A fitted model's guesses

When Ac2CuRuO8 (space group P-1) is calculated with ML-DFT-r2SCAN, the hole eff. mass is 4 m_0. When C20H28K2O26Zn (space group C2/m) is calculated with ML-r2SCAN+rVV10, the hole eff. mass is 7 m_0. We ran ML-DFT-r2SCAN on Mg2Be4ZnH4O9 (space group P-1) and found that its hole eff. mass is 5 m_0. We ran ML-r2SCAN+rVV10 on GeH3N2ORb (space group Pbca) and found that its hole eff. mass is 7 m_0. When FrK(NH2)2 (space group P3221) is calculated with ML-DFT-r2SCAN, the hole eff. mass is 4 m_0. We ran ML-DFT-r2SCAN on AgLaOS (space group P4/nmm) and found that its hole eff. mass is 0.9 m_0. We ran ML-r2SCAN+rVV10 on W4H16I4As2O2Pb (space group P21/c) and found that its hole eff. mass is 1.5 m_0. When C26H18Cl2N2Pd (space group P-1) is calculated with ML-r2SCAN+rVV10, the hole eff. mass is 14 m_0. We ran ML-r2SCAN+rVV10 on SrB2O8H8 (space group P-1) and found that its hole eff. mass is 12 m_0. When GeF3 (space group P4_2/mcm) is calculated with ML-DFT-r2SCAN, the hole eff. mass is 1.4 m_0. When KGaSe2 (space group C2/c) is calculated with ML-r2SCAN+rVV10, the hole eff. mass is 1.3 m_0. When Fe8TaO32P7 (space group P1) is calculated with ML-r2SCAN+U, the hole eff. mass is 19 m_0. We ran ML-DFT-r2SCAN on LaBiO3 (space group Pnma) and found that its hole eff. mass is 1.9 m_0. When Ba2GeS2Se2 (space group P21/m) is calculated with ML-r2SCAN+rVV10, the hole eff. mass is 0.8 m_0. We ran ML-DFT-r2SCAN on RuVO5 (space group P1) and found that its hole eff. mass is 2.9 m_0. We ran ML-DFT-r2SCAN on Mo3Ac2O12 (space group C2/c) and found that its hole eff. mass is 9 m_0.